a-Si0.78B0.14Ge0.08O1.93; ML-r2SCAN+rVV10 (remark: a learned potential made the glass); formation energy -2.82 eV/atom